Sc2TcCu [P4/mmm]
functional: ML-r²SCAN
volume-normalised absorption cross-section of a small spherical particle in water over 400–700 nm: 16.0 μm²/μm³

ScMg2Ru [P4mm]
functional: ML-r²SCAN
volume-normalised absorption cross-section of a small spherical particle in water over 400–700 nm: 16.2 μm²/μm³

Sr2CoPt [P4/mmm]
functional: ML-r²SCAN
volume-normalised absorption cross-section of a small spherical particle in water over 400–700 nm: 22.5 μm²/μm³

LaRuGeH [P4/nmm]
functional: ML-r²SCAN
volume-normalised absorption cross-section of a small spherical particle in water over 400–700 nm: 15.0 μm²/μm³

U2Zn5Cu7Sn4 [Fm-3m]
functional: ML-r²SCAN
volume-normalised absorption cross-section of a small spherical particle in water over 400–700 nm: 13.5 μm²/μm³

LaTi4H8 [R-3m]
functional: ML-r²SCAN
volume-normalised absorption cross-section of a small spherical particle in water over 400–700 nm: 20.6 μm²/μm³

La2Ga3ZnPt4 [P-4m2]
functional: ML-r²SCAN
volume-normalised absorption cross-section of a small spherical particle in water over 400–700 nm: 22.7 μm²/μm³

Mg7Cu2Mo2 [C2/m]
functional: ML-r²SCAN
volume-normalised absorption cross-section of a small spherical particle in water over 400–700 nm: 13.5 μm²/μm³

ordered Y2Sn0.5Si0.5S [I-4m2]
functional: ML-r²SCAN
volume-normalised absorption cross-section of a small spherical particle in water over 400–700 nm: 17.1 μm²/μm³

Hf8Ta8Al7Zn [R3m]
functional: ML-r²SCAN
volume-normalised absorption cross-section of a small spherical particle in water over 400–700 nm: 13.1 μm²/μm³

MoNi2Zn [P4/mmm]
functional: ML-r²SCAN
volume-normalised absorption cross-section of a small spherical particle in water over 400–700 nm: 12.3 μm²/μm³

Rh6Zn5Ga [Cmmm]
functional: ML-r²SCAN
volume-normalised absorption cross-section of a small spherical particle in water over 400–700 nm: 19.1 μm²/μm³

Zr2Ta2C3 [C2/m]
functional: ML-r²SCAN
volume-normalised absorption cross-section of a small spherical particle in water over 400–700 nm: 14.4 μm²/μm³

Sr3CaMg4Al15Ni4 [P3m1]
functional: ML-r²SCAN
volume-normalised absorption cross-section of a small spherical particle in water over 400–700 nm: 13.3 μm²/μm³

Sr4La4YCu2 [I4/mmm]
functional: ML-r²SCAN
volume-normalised absorption cross-section of a small spherical particle in water over 400–700 nm: 32.1 μm²/μm³

HfCuAg [P4/nmm]
functional: ML-r²SCAN
volume-normalised absorption cross-section of a small spherical particle in water over 400–700 nm: 13.9 μm²/μm³

Y2Ga3Sn [Pmm2]
functional: ML-r²SCAN
volume-normalised absorption cross-section of a small spherical particle in water over 400–700 nm: 13.4 μm²/μm³

Y2Mg2Ag2AuZn [P-4m2]
functional: ML-r²SCAN
volume-normalised absorption cross-section of a small spherical particle in water over 400–700 nm: 31.1 μm²/μm³

Sr3YPt8Si8 [P4/mmm]
functional: ML-r²SCAN
volume-normalised absorption cross-section of a small spherical particle in water over 400–700 nm: 27.0 μm²/μm³

LaNi5Ti2 [Cmcm]
functional: ML-r²SCAN
volume-normalised absorption cross-section of a small spherical particle in water over 400–700 nm: 11.8 μm²/μm³

La4CaSe5 [I4/mmm]
functional: ML-r2SCAN+rVV10
volume-normalised absorption cross-section of a small spherical particle in water over 400–700 nm: 24.4 μm²/μm³

La2Pt4CuAs3 [P-4m2]
functional: ML-r²SCAN
volume-normalised absorption cross-section of a small spherical particle in water over 400–700 nm: 14.7 μm²/μm³

NbSeMo2 [Pmma]
functional: ML-r²SCAN
volume-normalised absorption cross-section of a small spherical particle in water over 400–700 nm: 9.8 μm²/μm³

Hf3Cu4La4 [I-42m]
functional: ML-r²SCAN
volume-normalised absorption cross-section of a small spherical particle in water over 400–700 nm: 18.1 μm²/μm³

Y8AlV21Ge14Rh [P6/mmm]
functional: ML-r²SCAN
volume-normalised absorption cross-section of a small spherical particle in water over 400–700 nm: 13.6 μm²/μm³

Ta9MnV2C12 [P-43m]
functional: ML-r²SCAN
volume-normalised absorption cross-section of a small spherical particle in water over 400–700 nm: 15.8 μm²/μm³

WCuFe4 [F-43m]
functional: ML-r²SCAN
volume-normalised absorption cross-section of a small spherical particle in water over 400–700 nm: 10.8 μm²/μm³

Hf2MnOs [Fm-3m]
functional: ML-r²SCAN
volume-normalised absorption cross-section of a small spherical particle in water over 400–700 nm: 10.9 μm²/μm³

Sr3Ga2Si2 [C2/m]
functional: ML-r²SCAN
volume-normalised absorption cross-section of a small spherical particle in water over 400–700 nm: 14.6 μm²/μm³

PdAu3Ga2 [C2/c]
functional: ML-r²SCAN
volume-normalised absorption cross-section of a small spherical particle in water over 400–700 nm: 17.4 μm²/μm³

BiSr2Te3 [P-3m1]
functional: ML-r2SCAN+rVV10
volume-normalised absorption cross-section of a small spherical particle in water over 400–700 nm: 7.53 μm²/μm³

La2Ag9Al4 [Fm-3m]
functional: ML-r²SCAN
volume-normalised absorption cross-section of a small spherical particle in water over 400–700 nm: 20.7 μm²/μm³